Estimates, from a fitted model

Columns: ML-estimated volume per atom [Å^3]; ML-estimated coefficient of thermal conductivity [W/mK]; ML-estimated hardness [gigapascals]; ML-estimated Hill shear modulus [GPa]; ML-estimated bulk modulus [GPa]
Rb3CuI5 | 43 0.51 0.464 5.1 11
SeF9Ge3PO (P21/c) | 17.0 1.1 2.44 8.2 15
RbTbF5 | 15.6 1.5 1.80 15.6 32
CsHf2GeH3O8 | 13.2 1.6 5.4 32.5 62
Ru0.95N0.05Al | 13.2 61 4.25 110 210
Na3P3SeNO9 (P213) | 13.8 1.3 2.13 21.7 42
IrRhO4 (I41md) | 10.5 36 14.3 87 280
Ce0.88Si0.12O2 | 13.2 7.1 9.3 74 200
LiPS2 | 18.9 2.9 1.59 15.5 25
C3Cl4H7In2NW | 15.9 1.2 1.50 7.2 14
LiYb0.4Ga0.6As2O7 | 12.3 3.2 6.1 40.9 80
Na2Si2Pb2O7 | 14.6 1.7 3.94 29.8 54
CsAgTeH6S6 | 19.3 0.52 0.94 6.9 16
Ce2Al9Ir3 | 17.3 6.1 8.4 70 130
CdSn0.15Rh0.85F6 | 13.9 1.9 2.80 15.7 22
Ca3Sr4B3O9F5 | 13.4 2.1 5.4 38.3 90